Surrogate-model predictions for possibly hypothetical materials (not calculations)

[ML-r2SCAN+U] BiCrMoO₆ (Cc, monoclinic): distance to the next valence band of its spin = 0.025 eV
[ML-r2SCAN+U] Rb₂Co₁₅Sn₂P₄O₄₂ (Cmm2, orthorhombic): distance to the next valence band of its spin = 0.015 eV
[ML-r2SCAN meta-GGA] Ba2Mo7O18 (P-1): distance to the next valence band of its spin = 0.029 eV
[ML-r2SCAN+U] Ca₂DyFe₂GaS₈ (Pm, monoclinic): distance to the next valence band of its spin = 0.037 eV